1. cubic ZnCa3Te (Pm-3m, No. 221), (100) slab: an ML model of the study of adsorption in HSE06+D4 (starting from r2SCAN's structures) E_ads(H) from HSE06+D4 -0.8 eV